Machine-learning estimates, not calculations

We ran ML-estimated r²SCAN+rVV10 on cubic boron arsenide (100)/β-CdUO₄(010) and found that its work of separation is 1.42 J/m2.
We ran ML-estimated r²SCAN+rVV10 on hexagonal nickel antimonide (10-11)/tetragonal actinium oxybromide (001) (remark: this method failed a lab check: work of separation) and found that its work of separation is 0.41 J/m2.
We ran ML-estimated r²SCAN+rVV10 on tetragonal tungsten disilicide (110)/cubic ZrMo₂(111) and found that its work of separation is 5.01 J/m2.
When orthorhombic V₃B₄(110)/fluorite-type PtIn₂(111) is calculated with ML-estimated r²SCAN+rVV10, the work of separation is 2.11 J/m2.
When tetragonal Nb₃Si₂(111)/α2-Ti₃Al(0001) is calculated with ML-estimated r²SCAN+rVV10, the work of separation is 4.05 J/m2.
When cubic YPd₃(100)/tetragonal AlGaAs₂(001) [zincblende (100)] is calculated with ML-estimated r²SCAN+rVV10 (remark: this method failed a lab check: work of separation), the work of separation is 2.16 J/m2.
When PbFCl-type lanthanum fluorosulfide (101)/α-NdB₃O₆(10-1) is calculated with ML-estimated r²SCAN+rVV10, the work of separation is 0.68 J/m2.
We ran ML-estimated r²SCAN+rVV10 on body-centered tetragonal indium(101)/monoclinic barium bismuthate (111) (remark: this method failed a lab check: work of separation) and found that its work of separation is 1.57 J/m2.
When tetragonal Mo₃B₂(110)/hexagonal PtSn(10-10) is calculated with ML-estimated r²SCAN+rVV10, the work of separation is 3 J/m2.
We ran ML-estimated r²SCAN+rVV10 on tetragonal titanium diantimonide (110)/face-centered cubic nickel(110) and found that its work of separation is 3.06 J/m2.
When hexagonal nickel nitride (10-11)/chalcopyrite magnesium germanium phosphide (001) is calculated with ML-estimated r²SCAN+rVV10 (remark: this method failed a lab check: work of separation), the work of separation is 3.46 J/m2.
When I4/mcm Mo2B(001) on I4/mmm Y2BiO2(001) is calculated with ML-estimated r²SCAN+rVV10, the work of separation is 3.3 J/m2.
When Fd-3m TiW(110) [bcc (110)] on P63/mmc Ru(10-10) is calculated with ML-estimated r²SCAN+rVV10, the work of separation is 5.92 J/m2.
When α-Al(111)/spinel magnesium indium sulfide (100) is calculated with ML-estimated r²SCAN+rVV10 (remark: this method failed a lab check: work of separation), the work of separation is 1.03 J/m2.
We ran ML-estimated r²SCAN+rVV10 on cubic dititanium carbide (100)/cubic Hg₃S₂Cl₂(100) (remark: this method failed a lab check: work of separation) and found that its work of separation is 3.34 J/m2.
When orthorhombic FeAl₆(100)/tetragonal trinickel phosphide (100) is calculated with ML-estimated r²SCAN+rVV10, the work of separation is 3.31 J/m2.
When tetragonal pentamolybdenum trisilicide (110)/antiperovskite Ti₃InN(110) is calculated with ML-estimated r²SCAN+rVV10, the work of separation is 4.11 J/m2.
When cubic ruthenium aluminide (100)/tetragonal zirconium dihydride (101) is calculated with ML-estimated r²SCAN+rVV10, the work of separation is 4.57 J/m2.
When bcc molybdenum(110)/cubic LaZn(110) is calculated with ML-estimated r²SCAN+rVV10, the work of separation is 3.05 J/m2.
We ran ML-estimated r²SCAN+rVV10 on tetragonal Sr₃Ti₂O₇(001)/cubic germanium telluride (100) and found that its work of separation is 0.67 J/m2.
We ran ML-estimated r²SCAN+rVV10 on P4/mmm TiAlN2(001) [rock salt (100)] on I41/amd CaCrO4(101) (remark: this method failed a lab check: work of separation) and found that its work of separation is 2.5 J/m2.
We ran ML-estimated r²SCAN+rVV10 on hexagonal LaCu₂(10-11)/hexagonal scandium monotelluride (10-10) and found that its work of separation is 0.83 J/m2.
When P-3m1 SiTe2(0001) on R-3m NaInS2(10-11) is calculated with ML-estimated r²SCAN+rVV10 (remark: this method failed a lab check: work of separation), the work of separation is 0.24 J/m2.
When hexagonal SrIn₂P₂(0001)/cubic sodium selenide (111) is calculated with ML-estimated r²SCAN+rVV10, the work of separation is 0.43 J/m2.
When orthorhombic Ru₅Si₃(010)/orthorhombic indium phosphate (010) is calculated with ML-estimated r²SCAN+rVV10 (remark: this method failed a lab check: work of separation), the work of separation is 1.19 J/m2.
When tetragonal Ba₄Sb₂O(101)/orthorhombic AlGaN₂(110) [wurtzite (10-10)] is calculated with ML-estimated r²SCAN+rVV10, the work of separation is 1.41 J/m2.
We ran ML-estimated r²SCAN+rVV10 on Pm-3m Sc3InN(110) on P42/mnm IrO2(110) and found that its work of separation is 4.54 J/m2.
We ran ML-estimated r²SCAN+rVV10 on Pm-3m ThRh3(111) on Fm-3m PbS(100) (remark: this method failed a lab check: work of separation) and found that its work of separation is 2.13 J/m2.
We ran ML-estimated r²SCAN+rVV10 on cubic indium phosphide (110)/cubic K₂Pt(110) and found that its work of separation is 1.03 J/m2.
We ran ML-estimated r²SCAN+rVV10 on Fm-3m Cu(111) on Pm-3m YZn(110) and found that its work of separation is 2.89 J/m2.
We ran ML-estimated r²SCAN+rVV10 on cubic iridium(111)/CsCl-type TmTl(111) and found that its work of separation is 3.57 J/m2.
We ran ML-estimated r²SCAN+rVV10 on tetragonal Ca₄Sb₂O(001)/tetragonal barium trisulfide (001) and found that its work of separation is 0.76 J/m2.